Estimated by a model fitted to DFT

ferroelectric orthorhombic HfO2, H interstitial next to a Na interstitial by ML-estimated HSE06 (remark: shallow levels aren't counted) -> location of ε(+2/0) above the valence band edge 3.8 eV
zinc-blende CdTe, complex of F at a site normally held by Te and a single Te vacancy at nearest-neighbour separation by ML-estimated HSE06 (remark: shallow levels aren't counted) -> ε(+3/+1) − E_V 0.82 eV
cubic ZnS, 1NN complex of the Ga-on-S substitution with the Al-on-Zn substitution by estimated HSE06 (remark: shallow levels aren't counted) -> position of the +2/+1 level above the VBM 0.38 eV
bixbyite In2O3 in Ia-3, nearest-neighbor pair of a V_In vacancy and S on the O site by ML-estimated HSE06 (remark: shallow levels aren't counted) -> ε(+2/+1) referenced to the valence band edge 1.9 eV
α-quartz SiO2, nearest-neighbor pair of a V_Si vacancy and Mg substituting for Si by ML-HSE06 (remark: shallow levels aren't counted) -> location of ε(-2/-4) above the valence band edge 5.88 eV
4H-SiC, substitutional I on the C sublattice next to the C vacancy by ML-predicted HSE06 (remark: shallow levels aren't counted) -> +2/+1 charge-state transition energy above the VBM 1.39 eV
fluorite CaF2, Ti at a site normally held by Ca paired with a single Si atom replacing Ca at nearest-neighbour distance by surrogate HSE06 (remark: shallow levels aren't counted) -> +4/+3 level relative to the VBM 3.67 eV
rock-salt MgO, lithium replacing a magnesium atom next to substitutional rhenium on the magnesium sublattice by ML-HSE06 (remark: shallow levels aren't counted) -> ε(0/-1) − E_V 5.29 eV
SiGe, ordered as zinc blende (the real alloy is random), Ca_Si-Lu_Si pair by ML-estimated HSE06 (remark: shallow levels aren't counted) -> transition level above valence band (+1/0) 0.12 eV
monoclinic ZrO2, first-neighbour pair formed by substitutional Al on the Zr site and substitutional P on the Zr site by ML-estimated HSE06 (remark: shallow levels aren't counted) -> ε(+2/+1) − E_V 0.59 eV
β-Ga2O3, In_Ga-Be_i pair by ML-predicted HSE06 (remark: shallow levels aren't counted) -> location of ε(+2/0) above the valence band edge 3.99 eV
zinc-blende InP in F-43m, nearest-neighbor pair of Ca substituting for In and substitutional As on the In sublattice by ML-HSE06 (remark: shallow levels aren't counted) -> transition level above valence band (+1/0) 0.88 eV